# Learned estimates of DFT results

ML-r²SCAN predicts that a (4-3-11) slab of Bi7Ge6O24Y (R3, No. 146) has an IP of 6.2 eV.
ML-HSE06+SOC gives the Al0.5Ga0.5Sb/In0.9375Al0.0625As0.4375P0.5625 interface on a (001) GaSb substrate (remark: this method failed a lab check) a conduction band offset of In0.9375Al0.0625As0.4375P0.5625 with respect to Al0.5Ga0.5Sb of -1.0 eV.
ML-r2SCAN with hybrid band edges gives amorphous Sc0.6Pr0.4O0.91N0.39 deposited on Si3Ge (remark: a learned potential made the glass; this method failed a lab check; 4f levels left out) a conduction band discontinuity (barrier for electrons) of 1.4 eV.
ML-r2SCAN+rVV10 gives the (001) surface of Cs3NbSb8 (C2) an IP of 3.3 eV.
ML-r²SCAN gives melt-quenched amorphous AlYSiOx (Al:Y:Si = 78:18:4) (remark: a learned potential made the glass) a static relative permittivity of 10.
ML-r2SCAN+U predicts that MgO4Ti2 (Ama2, No. 40) (remark: without LO-TO splitting) has a top zone-centre optical mode of 681 1/cm.
ML-r²SCAN predicts that a (110) slab of AgFSSr (P4/nmm, No. 129) (from the bulk band edges) has an IP of 4.5 eV.
ML-r²SCAN predicts that paired K-on-Si and Si-on-K antisites in BaKLaO5Si (Ima2, No. 46) (charge: 0) has a formation energy of a pair of neighbouring anti-site defects of 4.6 eV.
ML-r²SCAN predicts that Fe2Mo4Nd6O6Se (P-3m1, No. 164) has a plasma frequency ω_p of 1.8 eV.
ML-HSE gives O8Sb3Ta (P1, No. 1) a ΔE_f of -1.8 eV per atom.
ML-r2SCAN+rVV10 gives melt-quenched amorphous Lu0.67La0.25Hf0.08Ox (remark: a learned potential made the glass) a density of 8.4 g/cm³.
ML-r²SCAN gives Co3V5Y (P-3m1, No. 164) a ΔE_f of 0.0 eV per atom.
ML-r2SCAN+rVV10 with HSE06 band edges predicts that tetragonal Ba2HfS4(001) on tetragonal calcium hydride bromide (001) has a valence band offset of Ba2HfS4 with respect to CaHBr of 2.3 eV.
ML-r²SCAN gives B6Co12Tm (R-3m, No. 166) (remark: 4f levels left out) a predicted band gap of 0.0 eV.
ML-HSE06+SOC gives In0.25Al0.25Ga0.5As/GaAs0.5P0.5 on In0.8125Al0.1875P(001) (remark: this method failed a lab check) a conduction band offset of GaAs0.5P0.5 with respect to In0.25Al0.25Ga0.5As of 0.1 eV.
ML-r2SCAN+rVV10 with HSE06 band edges predicts that monoclinic molybdenum ditelluride (001) deposited on cubic zinc telluride (110) (remark: this method failed a lab check) has an n-type Schottky barrier height of 1.4 eV.
ML-r2SCAN on a learned potential's paths predicts that Li_{i} migration in C18Ga3Li7 (P3m1, No. 156) (path: the easiest) has a barrier height for migration of 0.6 eV.
ML-DD-r2SCANH with spin-orbit coupling predicts that copper metaborate B2CuO4 has a predicted band gap of 5.0 eV.
ML-r²SCAN predicts that Al4Ge9Hf2O32Si2 (C2/m, No. 12) has a low-frequency dielectric constant of 13.
ML-r2SCAN+rVV10 predicts that BL ZrTe3 (remark: this method failed a lab check) has a separation work of 0.38 J m-2.
ML-r²SCAN predicts that melt-quenched amorphous Ta0.4Y0.3Si0.3Ox (remark: a learned potential made the glass) has a predicted gap with tail states of 4.0 eV.
ML-r²SCAN predicts that a-Ti–Mo–B (74 at.% Ti, 13 at.% Mo and 13 at.% B) (remark: a learned potential made the glass; the modulus is about 15% above a fully relaxed glass's) has a modulus of elasticity of 111 GPa.
ML-r2SCAN with HSE06 band edges gives Mg-site Al in HgMg2S3 (Cmc2_1, No. 36) (optimal growth conditions for forming the defect) (remark: further charges may be stable) a defect formation enthalpy with the Fermi energy at midgap of -0.4 eV.
ML-r²SCAN gives La2MgO2Se2 (Ibam, No. 72) (remark: without LO-TO splitting) a top zone-centre optical mode of 525 1/cm.
ML-r2SCAN on a learned potential's paths gives P_{i} migration in Ni2P3 (P-3m1, No. 164) (path: the easiest) a barrier height for migration of 0.7 eV.
ML-r2SCAN+rVV10 gives Ge2MoS7 (Pc) (temperature: 300) a directionally averaged lattice thermal conductivity κ_l at room temperature for a monoisotopic composition (Peierls–Boltzmann equation, r2SCAN) of 2.1 W/m·K.
ML-r²SCAN gives amorphous SiO2/HfO2 with a mixed-oxide dipole layer (50% Ag, 50% Li, 3.6×10¹⁴ cations/cm²) (remark: a learned potential made the glass; this method failed a lab check; the HfO2 is largely crystalline) a change in threshold voltage of -1.02 V.
ML-DD-RSH-CAM gives Ca-site Y in C10H8CaCuO11 (C2/c, No. 15) (remark: further charges may be stable) a trap level E_t − E_v (+1/0) of 4.8 eV.
an ML model of a dielectric-dependent hybrid+SOC predicts that the β-Al1.5In0.5O3/β-Al0.5Ga1.5O3 interface on a (−201) β-Ga2O3 substrate (remark: this method failed a lab check) has a conduction band offset of β-Al0.5Ga1.5O3 with respect to β-Al1.5In0.5O3 of -0.7 eV.
ML-r2SCAN+rVV10 with HSE06 band edges gives cubic nickel monoaluminide (111) deposited on cubic beryllium sulfide (110) (remark: this method failed a lab check) an n-type Schottky barrier height of 1.6 eV.
ML-r2SCAN+rVV10 gives In(101) on YOF(0001) (rhombohedral oxyfluoride structure) (remark: this method failed a lab check) a work of interfacial separation per unit area of 0.3 J m-2.
ML-r2SCAN0 predicts that Ra2Ge3O8 (P21/c) has a predicted band gap of 6.1 eV.